Machine-learning estimates, not calculations

1. monoclinic ZrO2 (P2_1/c), chlorine atom occupying an oxygen lattice site adjacent to a tungsten atom occupying a zirconium lattice site (Cl(O)–W(Zr)): ML-HSE binding energy (positive means attraction) for Cl(O) (q = -1) + W(Zr) (q = -1) -> (Cl(O)–W(Zr)) (q = -2) 1.02 eV
2. wurtzite AlN, iron atom occupying an aluminum lattice site adjacent to chlorine in an interstitial position (Fe(Al)–Cl(i)): estimated HSE binding energy (positive means attraction) for Fe(Al) (q = 0) + Cl(i) (q = +1) -> (Fe(Al)–Cl(i)) (q = +1) 0.47 eV
3. wurtzite GaN (P6_3mc), carbon atom occupying a gallium lattice site adjacent to a molybdenum atom occupying a gallium lattice site (C(Ga)–Mo(Ga)): ML-estimated HSE binding energy (positive means attraction) for C(Ga) (q = +1) + Mo(Ga) (q = 0) + e⁻ -> (C(Ga)–Mo(Ga)) (q = 0) 0.87 eV
4. alpha-Al2O3 (R-3c), cobalt in an interstitial position adjacent to hydrogen in an interstitial position (Co(i)–H(i)): ML-HSE binding energy (positive means attraction) for neutral pair from neutral constituents 3.15 eV